Compound, Theory, Remark, Mass per unit volume [g/cm3]
"Ca–Hf–Fe amorphous alloy (78 at.% Ca, 16 at.% Hf and 6 at.% Fe)", ML-DFT-r2SCAN, a learned potential made the glass, 2.51
amorphous Hf67Fe28N5 oxide, ML-r2SCAN+rVV10, a learned potential made the glass, 8.31